Within ML-DFT-r2SCAN, CuLa₃Pd₃ in Imm2 is found to have an atomisation energy per atom including spin-orbit effects of 4.65 eV/atom.

Mg₄Pt₅Zr in P4/mmm was studied in ML-DFT-r2SCAN, where its atomisation energy per atom including spin-orbit effects equals 4.73 eV/atom.